The following values are all machine-learning estimates of the named functional's results, rather than calculations or measurements. Some random noise has been added.

Checked the estimated HSE06 pair dissociation energy (energy needed to split the neutral pair into isolated neutral defects) for the first-neighbour pair formed by substitutional Cl on the Se site and an adsorbed Ag atom in monolayer WSe2 and got 1.0 eV.
In the estimated HSE06 description of interstitial Au adjacent to a single Fe interstitial in HfSiO4 (I41/amd) (remark: all defects neutral), the binding energy is 2.5 eV.
Estimated HSE06 puts the binding energy for an extra Na atom between lattice sites and an interstitial Li atom in adjacent positions in the AlAs (F-43m) lattice (remark: all defects neutral) at about 0.7 eV.
The estimated HSE06 functional places the binding energy (energy released when two neutral defects form a neutral pair) for the nearest-neighbour configuration of Ag on the W sublattice and N occupying one Se site in bulk 2H-WSe2 at 0.1 eV.
With estimated HSE06, the neutral-pair binding energy (positive when the pair is more stable than its separate neutral parts) for the 1NN complex of an extra Na atom on the monolayer with the Ag_Te substitutional defect in monolayer MoTe2 is 0.8 eV.
Here the binding energy (cost of moving the two defects far apart, all species neutral) for quartz-type GeO2 containing the Ga_Ge substitutional defect and an extra Ti atom between lattice sites as nearest neighbours is given by estimated HSE06 as 4.1 eV.
Method: estimated HSE06; property: binding energy (cost of moving the two defects far apart, all species neutral); structure: S substituting for As and a single N interstitial side by side in GaAs (F-43m); value: about 2.0 eV.
Next is an extra H atom between lattice sites and a single S interstitial on neighbouring sites in wurtzite ZnO, where estimated HSE06 puts the defect binding energy (pair and separate parts all uncharged, positive means bound) at 2.19 eV.
When the nearest-neighbour pair of a single Zn adatom and a single S adatom in monolayer MoTe2 is treated with estimated HSE06, the pair stabilization energy (energy saved by combining two neutral defects into a neutral complex) is 1.7 eV.
